Estimated by a model fitted to DFT

ML-estimated HSE06 predicts that Na on Si's site next to Si on C's site in 4H-SiC in P63mc (remark: shallow levels aren't counted) has a transition level below conduction band (+1/0) of 2.06 eV.
ML-predicted HSE06 gives the P_Hf–Lu_Hf complex in m-HfO2 a binding energy (positive if they attract) (between neutral defects) of 4.27 eV.